# Machine-learning estimates for real and hypothetical materials

We ran ML-r2SCAN on Ni4ZrSb2 (#136) and found that its shear modulus is 48.6 GPa.